# ML estimates for possibly hypothetical materials

[ML-r2SCAN+rVV10] LuNbO4(110)/BaSnO3(110) (remark: this method failed a lab check): work of separation = 1.6 J m-2
[ML-r2SCAN] Pd3Sb on amorphous ZrO2 (remark: a learned potential made the glass; this method failed a lab check): effective work function = 4.6 eV
[ML-r2SCAN, quasi-harmonic to first order] Mn3NiN4 (C2/m, No. 12): r2SCAN-calculated average linear thermal expansivity at T = 300 K = 10 ppm/°C
[an ML model of the study of a defect (r2SCAN+rVV10, against HSE06's band edges)] AgCsPSe3 (P21/c, No. 14), Sr-for-Ag substitution (Sr(Ag)) (remark: further charges may be stable): defect formation energy (DFE) with E_F at the center of the band gap, under defect-favoring growth conditions = 1.7 eV
[an ML model of a dielectric-dependent hybrid + spin-orbit coupling] β-Al0.25In0.5Ga1.25O3/β-In0.25Ga1.75O3 grown on β-Al0.75Ga1.25O3(−201) (remark: this method failed a lab check): VBM of the first layer relative to the second layer = 0.3 eV
[ML-r2SCAN on a learned potential's paths] FCo7 (P-6m2), Co migration by the vacancy mechanism, path: the easiest: diffusion energy barrier = 0.8 eV
[ML-r2SCAN] PdSiAs (P4/nmm, No. 129): bulk elastic modulus = 117 GPa
[ML-r2SCAN+rVV10] InMn4Mg2LiCs2Sb6 (P-1, No. 2) (remark: without LO-TO splitting): highest phonon wavenumber at q = 0 (without LO–TO splitting) = 293 cm⁻¹
[ML-r2SCAN+rVV10 with HSE06 band edges] monolayer WSi2N4 on Td-WTe2 (remark: this method failed a lab check): electron Schottky barrier = 1.6 eV
[ML-r2SCAN+rVV10] sodium stannate trihydrate (P-3, No. 147): electron effective mass = 0.5 m₀
[ML-r2SCAN] Mo3LiK3Se5 (P-1, No. 2), (01-1)-oriented surface: specific surface energy = 0.3 J m-2
[ML-r2SCAN] AuCuCa (Pnma, No. 62), (001)-oriented surface: work function = 3.1 eV